| crystal | symmetry | system | method | remark | result |
|---|---|---|---|---|---|
| ZnFe3Br8O16 | C2/c | - | ML-r2SCAN+U | - | electron effective mass 6 m_e |
| Ba3ZrIn4 | P4/mmm | - | ML-r²SCAN | - | formation energy -0.4 eV/atom |
| Li2Co3Se4 | Ibam | - | ML-HSE | - | electronic permittivity 6.5 |
| a-SiO2/a-HfO2 (oxide layer: 75% Ac + 25% Hg) | - | - | ML-r²SCAN | a learned potential made the glass; this method failed a lab check; the HfO2 is largely crystalline | threshold shift -0.78 V |
| triclinic KPaSe2O8 | P-1 | - | ML-r2SCAN and HSE06 | - | static dielectric constant 10 |
| monoclinic ordered Hg0.5Mg0.5Te | Cm | at 300 K | ML-r2SCAN+rVV10 | - | isotopically pure lattice thermal conductivity 0.8 W/(m K) |
| NaSrAsO4 | Pnma | (010) surface, from the bulk band edges | ML-HSE | - | ionization potential 7.1 eV |
| bilayer ZrTiSe4 | - | - | ML-r2SCAN+rVV10 | this method failed a lab check | work of separation 0.31 J/m² |
| orthorhombic perovskite-structured SrHfO3(001) with a CuZn(110) overlayer | - | - | ML-r2SCAN+rVV10 with HSE06 band edges | - | electron barrier 2.2 eV |
| Si2O3 | Cm | - | ML-r²SCAN | - | predicted band gap 4.2 eV |
| P dissolved in Ir at 400 K | - | - | ML-r²SCAN | - | free energy of segregation to grain boundaries -1.8 eV |
| Pt3Ni electrode on a-HfSiO4 | - | - | ML-r²SCAN | a learned potential made the glass | unrelaxed work of separation 0.9 J/m² |
| a-SbTeSe (atomic ratio Sb:Te:Se = 14:83:3) | - | - | ML-HSE | a learned potential made the glass | predicted gap without tail states 1.1 eV |
| monoclinic Rh3CuSr2F8 | P2_1 | - | ML-r2SCAN+U | - | formation energy -2.4 eV/atom |
| β-YF3-structured YF3(010) with a Fe(110) overlayer | - | - | ML-r2SCAN+rVV10 with HSE06 band edges | - | electron barrier 3.6 eV |
| cubic NaSbO3 | Fd-3m | (111) surface, from the bulk band edges | ML-HSE | - | ionization potential 7.0 eV |